1. monoclinic NbTaO$_4$ (space group C2/m), sodium interstitial defect (Na$_{\mathrm{i}}$): an ML model of the study of a defect (r2SCAN, against HSE06's band edges) (remark: further charges may be stable) defect's formation energy in mid-gap, under the growth that favours it 1.3 eV
2. tetragonal ZrSiO$_4$ (space group I4$_1$/a), fluorine substitutional on oxygen (F$_{\mathrm{O}}$), at the allowed chemical potentials that minimize its formation energy: ML-r2SCAN with HSE06 band edges (remark: further charges may be stable) formation energy with Fermi level in mid gap -0.5 eV
3. tetragonal Be$_6$SiO$_8$ (space group I-42m), oxygen self-interstitial (O$_{\mathrm{i}}$), at the allowed chemical potentials that minimize its formation energy: ML-r2SCAN with HSE06 band edges (remark: further charges may be stable) formation energy with Fermi level in mid gap 4.4 eV
4. cubic YLa$_3$O$_6$ (space group Ia-3), magnesium substitutional on lanthanum (Mg$_{\mathrm{La}}$), at the allowed chemical potentials that minimize its formation energy: ML-r2SCAN with HSE06 band edges (remark: further charges may be stable) formation energy with Fermi level in mid gap 1.6 eV
5. cubic Al$_3$InP$_4$ (space group P-43m), beryllium substitutional on aluminum (Be$_{\mathrm{Al}}$): an ML model of the study of a defect (r2SCAN, against HSE06's band edges, with one trapped carrier's self-interaction removed) (remark: further charges may be stable) defect's formation energy in mid-gap, under the growth that favours it 0.4 eV
6. orthorhombic Na$_2$SiGeS$_5$ (space group Cmcm), hydrogen interstitial defect (H$_{\mathrm{i}}$): an ML model of the study of a defect (r2SCAN, against HSE06's band edges) (remark: further charges may be stable) defect's formation energy in mid-gap, under the growth that favours it 1.4 eV
7. tetragonal Au$_2$Sr$_4$BaO$_8$ (space group I4/mmm), fluorine substitutional on oxygen (F$_{\mathrm{O}}$), at the allowed chemical potentials that minimize its formation energy: ML-r2SCAN with HSE06 band edges (remark: further charges may be stable) formation energy with Fermi level in mid gap 1.4 eV
8. La2GeTe4 (space group Fd-3m), Hf on La's site: an ML model of the study of a defect (r2SCAN+rVV10, against HSE06's band edges) (remark: further charges may be stable) defect's formation energy in mid-gap, under the growth that favours it 1.1 eV
9. monoclinic WO$_8$P$_2$ (space group C2/m), thulium substitutional on tungsten (Tm$_{\mathrm{W}}$), at the allowed chemical potentials that minimize its formation energy: ML-r2SCAN+rVV10 with HSE06 band edges (remark: further charges may be stable) formation energy with Fermi level in mid gap 4.6 eV
10. tetragonal Sr$_3$GeO$_5$ (space group P4/ncc), fluorine substitutional on oxygen (F$_{\mathrm{O}}$), at the allowed chemical potentials that minimize its formation energy: ML-r2SCAN with HSE06 band edges (remark: further charges may be stable) formation energy with Fermi level in mid gap -0.3 eV
11. Al2Ge2O7 (space group C2/c), N on O's site, in the growth that favours it most: ML-r2SCAN with HSE06 band edges (remark: further charges may be stable) formation energy with Fermi level in mid gap 3.1 eV
12. defect chalcopyrite Ga$_2$MnS$_4$, hydrogen interstitial defect (H$_{\mathrm{i}}$), at the allowed chemical potentials that minimize its formation energy: ML-r2SCAN with HSE06 band edges (remark: further charges may be stable) formation energy with Fermi level in mid gap 1.6 eV
13. orthorhombic LaTeCl (space group Pnma), sulfur substitutional on chlorine (S$_{\mathrm{Cl}}$): an ML model of the study of a defect (r2SCAN+rVV10, against HSE06's band edges, with one trapped carrier's self-interaction removed) (remark: further charges may be stable) defect's formation energy in mid-gap, under the growth that favours it 0.3 eV
14. rhombohedral TcSeS (space group R3m), Se antisite on the Tc site, under the most favorable growth conditions for the defect: ML-r2SCAN+rVV10 with HSE06 band edges (remark: further charges may be stable) formation energy with Fermi level in mid gap 3.0 eV
15. GaTaO4 (space group Pbcn), Cl on O's site, in the growth that favours it most: ML-r2SCAN with HSE06 band edges (remark: further charges may be stable) formation energy with Fermi level in mid gap 1.3 eV
16. cubic Ag3NbS4 (space group P-43m), Ho dopant on an Ag site, under the most favorable growth conditions for the defect: ML-r2SCAN+rVV10 with HSE06 band edges (remark: further charges may be stable) formation energy with Fermi level in mid gap 3.5 eV
17. cubic Sn$_2$Ca$_6$O (space group Fm-3m), hydrogen interstitial defect (H$_{\mathrm{i}}$): an ML model of the study of a defect (r2SCAN, against HSE06's band edges) (remark: further charges may be stable) defect's formation energy in mid-gap, under the growth that favours it 0.3 eV
18. rhombohedral V$_2$Al$_6$ScBe$_2$CsO$_{18}$ (space group R-3m), magnesium substitutional on scandium (Mg$_{\mathrm{Sc}}$), at the allowed chemical potentials that minimize its formation energy: ML-r2SCAN with HSE06 band edges (remark: further charges may be stable) formation energy with Fermi level in mid gap 0.4 eV
19. V2O5 (space group Pnma), Sc on V's site: an ML model of the study of a defect (r2SCAN+rVV10, against HSE06's band edges) (remark: further charges may be stable) defect's formation energy in mid-gap, under the growth that favours it 3.2 eV
20. Y10O19 (space group P42/n), F on O's site, in the growth that favours it most: ML-r2SCAN with HSE06 band edges (remark: further charges may be stable) formation energy with Fermi level in mid gap 0.2 eV
21. orthorhombic Cu$_5$SiAsS$_7$ (space group Iba2), phosphorus substitutional on silicon (P$_{\mathrm{Si}}$): an ML model of the study of a defect (r2SCAN, against HSE06's band edges) (remark: further charges may be stable) defect's formation energy in mid-gap, under the growth that favours it 0.8 eV
22. tetragonal HfSrO$_3$ (space group I4/mcm), lithium interstitial defect (Li$_{\mathrm{i}}$): an ML model of the study of a defect (r2SCAN, against HSE06's band edges) (remark: further charges may be stable) defect's formation energy in mid-gap, under the growth that favours it -0.1 eV
23. tetragonal Al$_2$BeTe$_4$ (space group I-4), beryllium-site vacancy (V$_{\mathrm{Be}}$), at the allowed chemical potentials that minimize its formation energy: ML-r2SCAN+rVV10 with HSE06 band edges (remark: further charges may be stable) formation energy with Fermi level in mid gap 0.4 eV
24. monoclinic MgCu$_2$SiTeSe$_3$ (space group Cm), zinc substitutional on copper (Zn$_{\mathrm{Cu}}$), at the allowed chemical potentials that minimize its formation energy: ML-r2SCAN with HSE06 band edges (remark: further charges may be stable) formation energy with Fermi level in mid gap 0.8 eV